Approximate values from a learned model for possibly hypothetical materials (not simulated directly)

- La8ZrCu24Ga15 (Cmm2), (001) surface: ML-DFT (r2SCAN) surface energy 1.3 J/m²
- Ag10NbAsS8Cl4 (Imm2), (101) surface: ML-DFT (r2SCAN) surface energy 0.2 J/m²
- Y2OS2 (P21/c), (102) surface: ML-DFT (r2SCAN) surface energy 0.8 J/m²
- Lu2V2Ti2Ga3N3(010) slab (No. 36): ML-DFT (r2SCAN) surface energy 1.7 J/m²
- MgCa2Se2S(010) slab (No. 31): ML-DFT (r2SCAN) surface energy 0.6 J/m²
- BaSrIrGa(11-20) slab (No. 160): ML-DFT (r2SCAN) surface energy 0.6 J/m²
- Ca2Sr3Ge2N6(110) slab (No. 15): ML-DFT (r2SCAN) surface energy 1.0 J/m²
- CaCd15Zr8O40 (P1), (021) surface: ML-DFT (r2SCAN) surface energy 0.9 J/m²
- CaTh2Zn2(211) slab (No. 127): ML-DFT (r2SCAN) surface energy 1.0 J/m²
- Pd4MoIr3 (I4/mmm), (104) surface: ML-DFT (r2SCAN) surface energy 2.1 J/m²
- KPrMo2O8(101) slab (No. 82): ML-DFT (r2SCAN) surface energy 0.6 J/m²
- TiSbPt (Immm), (011) surface: ML-r2SCAN+rVV10 surface energy 1.1 J/m²